Approximate values from a learned model for materials that may not exist:

compound & symmetry & method & result \\
\hline
Li2SrPbO4 & I-42m & ML-r2SCAN shifted to the HSE06 gap & refractive index for 589 nm light polarised parallel to the c-axis 2.06 \\
NNbMnCo & F-43m & ML-r²SCAN & interband imaginary permittivity ε″ at 1.25 eV 26.0 \\